Estimates, from a fitted model

For each compound: ML-estimated Young modulus [GPa]; ML-estimated thermal conductivity [W/(m K)]; ML-estimated bulk modulus [GPa]
Ta0.56V0.44C (Fm-3m, cubic), 496, 26.5, 310
Ti0.1649Hf0.0051Ta0.79V0.04C, 517, 26.9, 320
TiC0.86N0.09Sb0.01, 441, 30.7, 240
As5B2Ge, 108, 11.7, 61
V2Zr3, 60, 9.7, 100
Fe0.4Mn0.6Bi2O4, 77, 1.35, 63
Ti3Si0.53Ge0.47C2, 319, 31.3, 170
AgCdInSe3, 38.6, 0.81, 47